# Machine-learning estimates for materials that may not exist

| Crystal | Space group | Method | Remark | Result |
|---|---|---|---|---|
| In2Pd3Pt4 | No. 12 | ML-r²SCAN | - | formation energy -0.4 eV per atom |
| bilayer of Cu3Te2O6Br2 | - | ML-r²SCAN+rVV10 | this method failed a lab check | work of separation 0.27 J/m² |
| TiSb on ZnTe(110) | - | ML-r²SCAN | - | interface energy 0.7 J/m² |
| WS2 monolayer supported on In (101) | - | ML-r²SCAN+rVV10 with HSE06 band edges | this method failed a lab check | electron barrier 0.3 eV |